Values estimated by a neural network for materials that may not exist (not simulated directly)

With ML-DFT-r2SCAN, we obtain for RuSr₂Ge₃ [Fmmm] a single-crystal elastic constant C33 of 122 GPa.
Calculations on Cd₃CuSbPtS₆ [P-1] with ML-DFT-r2SCAN yield a single-crystal elastic constant C33 of 85 GPa.
With ML-DFT-r2SCAN, we obtain for Rh₆Ru₄Ga₅Mg₅ [P4/mmm] a single-crystal elastic constant C33 of 249 GPa.
Calculations on Bi₃FeCr₄Ca₅Te₅ [I4/mmm] with ML-r²SCAN+rVV10 yield a single-crystal elastic constant C33 of 78 GPa.
Calculations on Zr3MnNi8 [R3m] with ML-DFT-r2SCAN yield a single-crystal elastic constant C33 of 312 GPa.
Calculations on Ta₇P₄ [C2/m] with ML-DFT-r2SCAN yield a single-crystal elastic constant C33 of 371 GPa.
With ML-DFT-r2SCAN, we obtain for SnAuCa [P-6m2] a single-crystal elastic constant C33 of 65 GPa.
Calculations on monoclinic MoMnSr₂O₆ with ML-r²SCAN+U yield a single-crystal elastic constant C33 of 223 GPa.
Calculations on Rh₄Ru₃Ni₂Hf₅F₂ [P2/m] with ML-DFT-r2SCAN yield a single-crystal elastic constant C33 of 282 GPa.
Calculations on HfZr2TiCu2 [P4mm] with ML-DFT-r2SCAN yield a single-crystal elastic constant C33 of 164 GPa.
With ML-DFT-r2SCAN, we obtain for Pt₄MnBa₂Ge₃ [P-4m2] a single-crystal elastic constant C33 of 130 GPa.
With ML-DFT-r2SCAN, we obtain for EuMg2Au2 [I4/mmm] a single-crystal elastic constant C33 of 90 GPa.
Calculations on Nb₂Ag₂SrO₇ [Imm2] with ML-DFT-r2SCAN yield a single-crystal elastic constant C33 of 167 GPa.
With ML-r²SCAN+rVV10, we obtain for Si₁₂H₂₀CuN₁₂Na₂O₁₈ [P-1] a single-crystal elastic constant C33 of 75 GPa.
With ML-DFT-r2SCAN, we obtain for SnPd₈Y₂ [P4/mmm] a single-crystal elastic constant C33 of 188 GPa.
Calculations on Te₃Al₂S₂ [R-3m] with ML-DFT-r2SCAN yield a single-crystal elastic constant C33 of 24 GPa.
Calculations on SnHf₃As₂C₂ [I-43m] with ML-DFT-r2SCAN yield a single-crystal elastic constant C33 of 225 GPa.
With ML-DFT-r2SCAN, we obtain for Zr8Si4NiIr3 [I4mm] a single-crystal elastic constant C33 of 241 GPa.
With ML-r²SCAN+rVV10, we obtain for Sn₃Ag₆Cd₂ZnTe₁₂ [P-1] a single-crystal elastic constant C33 of 56 GPa.
Calculations on IrGeSn [P21/c] with ML-DFT-r2SCAN yield a single-crystal elastic constant C33 of 219 GPa.
With ML-DFT-r2SCAN, we obtain for Ba5MnAg4 [P4/mmm] a single-crystal elastic constant C33 of 39 GPa.
Calculations on MoAsSe₄ [P2/m] with ML-r²SCAN+rVV10 yield a single-crystal elastic constant C33 of 65 GPa.
With ML-DFT-r2SCAN, we obtain for Ca4Rh5Ge [P3m1] a single-crystal elastic constant C33 of 121 GPa.
Calculations on Mn5Si2Te2 [Cmce] with ML-DFT-r2SCAN yield a single-crystal elastic constant C33 of 94 GPa.